These calculated values have been blurred a little, so none is exact.

If you need the binding energy (neutral pair from neutral constituents, isolated defects minus complex) for the B–Mg complex (B_Al–Mg_Al) in 2H-AlN, approximate HSE06 gives 0.30 eV.
Within approximate r2SCAN, the upper bound to the energy barrier for migration in three dimensions for Zr migration by the interstitial mechanism in YOF (R-3m, rhombohedral, charge +2, unpaired electrons: 2) (remark: In r2SCAN the search met a form with two or more host atoms on other elements' sites, 4.4 eV under the path's top; If the spin changes on the way, to 0 unpaired electrons, the barrier in r2SCAN could be as low as 4.44 eV; If the spin changes on the way, to 0 unpaired electrons, the barrier in HSE06 could be as low as 4.43 eV) comes to about 4.97 eV.
For platinum silicide on an indium phosphide (100) substrate (remark: this method failed a lab check: a barrier's change between two contacts on one III–V crystal; this method failed a lab check: a barrier's change between two nitrides or other such compounds on Si or Ge), the approximate r2SCAN with HSE06 band edges EF − Ev at the interface is about 0.9 eV.
For Mn diffusing interstitially in InGaAs2 (No. 115, ordered zinc-blende, q = +2, unpaired electrons: 5), approximate r2SCAN gives the upper bound to the energy barrier for migration in three dimensions as 0.37 eV.
The approximate HSE06 result for the metastable (2-/-) double acceptor level below the conduction band of the Ta–vacancy complex (Ta_Zr–V_Zr) in monoclinic ZrO2 is about 2.97 eV.
Checked the approximate r2SCAN (VASP, relaxed) n-SBH change for S for Si in plane 1 (site 6, with 4 Ti and 3 Si as neighbours) at a contact of amorphous Ti0.50Si0.50 on Si, wide sample 4 and got about 0.03 eV.
